Surrogate-model predictions

According to ML-HSE06, a single Sn atom replacing Hf adjacent to the La_Hf substitutional defect in ferroelectric orthorhombic HfO2 (remark: shallow levels aren't counted) has a transition level above valence band (+2/+1) of 0.38 eV. According to ML-estimated HSE06, interstitially diffusing Mn with charge +1 in 4H-SiC has a migration barrier of 3.36 eV.